amorphous Al42Cr32Hf26 oxide was studied in ML-r²SCAN+rVV10 (remark: a learned potential made the glass), where its mean bond length equals 1.94 Å. The (001) surface of LaNd3H4O8 (space group P-1) was studied in ML-r²SCAN+U (remark: 4f levels left out), where its estimated gap at face equals 3.9 eV. Na<sub>4</sub>FeSbO<sub>6</sub> (space group C2) was studied in ML-r²SCAN, where its Debye temperature of the mean phonon frequency equals 622 K. Within ML-r²SCAN shifted to the HSE06 gap, SrCeF<sub>6</sub> (space group P2/c) is found to have an efficiency of an ideal solar cell 0.5 μm thick by direct absorption of 0 %.